Estimates, from a fitted model

Ti2Cs4Na3F15 has an ML-estimated incompressibility of 29.7 GPa at room temperature.
Al7N3 has an ML-estimated incompressibility of 115 GPa at room temperature.
monoclinic CuP2O5 (P21/c) has an ML-estimated incompressibility of 56 GPa at room temperature.
FeGd0.15S0.85 has an ML-estimated incompressibility of 81 GPa at room temperature.